Neither calculated nor measured, every value below is a machine-learned model's estimate of what the named method would find. Some random noise has been added.

In ML-predicted HSE06 hybrid DFT, the association energy for neutral defects (positive means attraction) associated with the nitrogen–ruthenium complex (N(i)–Ru(i)) in cubic diamond (C) is 5.80 eV.
Entry for Ag (111) on α-MoB-type MoB (110) with 4.5 atoms of B per square nanometre where the two meet (remark: this method has passed no lab check, and failed one on pairs that react): ML-predicted r²SCAN+rVV10 separation energy per unit area (after relaxation, impurity kept on the side that minimizes the energy) = about 2.24 J/m^2.
The ML-predicted r2SCAN meta-GGA number for the interfacial segregation energy (energy at the preferred interface site, taking the semiconductor interior as zero) of Te on a host lattice site at the interface between Li (bcc) and Si (111) (remark: an idealized interface) is -2.84 eV.
Result for Pd (111) on rock salt-type TiN (110) with H at 0.62 monolayer coverage between them (remark: this method has passed no lab check, and failed one on pairs that react), ML-predicted r²SCAN+rVV10 level, interfacial work of separation (both surfaces relaxed, impurity retained by the one that binds it more strongly): about 2.2 J/m^2.
For the Na (110)/N-terminated TaN (11$\bar{2}$1) (ε-TaN type) junction incorporating a sheet density of 1.4e15 F atoms per cm² (remark: not checked against measurements), the work of separation (relaxed separated slabs minus the joined interface, per unit area, with the impurity on its preferred side) expected from ML-predicted r2SCAN meta-GGA is 1.08 J/m^2.
In the ML-predicted HSE06 hybrid DFT description of the zirconium–tungsten complex (Zr(In)–Wᵢ) in InP, the Eb (energy released on pairing) for neutral defects is 1.3 eV.
The solute segregation energy (energy with the dopant at its preferred interface site less that with it in the semiconductor) that ML-predicted r2SCAN meta-GGA assigns to the Mn_i defect at the interface of Y (hcp) on Si (110) (remark: an idealized interface) is -2.7 eV.
For a system consisting of a Cl–Al defect pair (Cl(O)–Al(i)) in cuprite (cuprous oxide), the ML-predicted HSE06 hybrid DFT binding energy (positive if they attract) (between neutral defects) is 1.3 eV.
In this work, the total cluster binding energy for the N2B2V cluster in diamond-cubic Ge (Fd$\bar{3}$m, No. 227) (remark: all defects neutral) at the ML-predicted HSE06 hybrid DFT level is about 3.7 eV.
If you need the binding energy (positive if they attract) (between neutral defects) for the (In_Si–Ag_Ge) defect complex in zinc-blende SiGe (long-range-ordered alloy), ML-predicted HSE06 hybrid DFT gives about 0.8 eV.
As for Ru (0001) deposited over 4.2e14 atoms/cm² of C on O-terminated delafossite-type PdCoO$_{2}$ (0001) (remark: not checked against measurements), the relaxed work of separation with ML-predicted r2SCAN meta-GGA comes out at 2.6 J/m^2.
The ML-predicted HSE06 hybrid DFT functional places the pair binding energy for neutral defects (positive means attraction) for Bi_Ge–Hf_Ge in zinc-blende SiGe (ordered alloy structure) at 0.5 eV.
When interstitial Ag attached to a vacancy decorated with three Zn on adjacent substitutional sites in Ge is treated with ML-predicted HSE06 hybrid DFT, the trap binding energy (last interstitial only, all species neutral, positive if trapped) is 3.16 eV.
We consider Ir$_{2}$Si on Ge (110) with one C atom in an interstitial position at the interface (remark: an idealized interface), for which the ML-predicted r2SCAN meta-GGA segregation energy (energy change on moving the dopant from inside the semiconductor to its most stable interface site) is about -2.9 eV.
The ML-predicted HSE06 hybrid DFT number for the association energy for neutral defects (energy released on pairing) of a sulfur–arsenic defect pair (S_{Si}–As_{Si}) in diamond cubic silicon (Fd-3m, #227) is 1.5 eV.
